AlP$_{2}$ in Cmc2$_{1}$, (010)-oriented surface / ML-r2SCAN+rVV10 / ionization potential (IP) 5.5 eV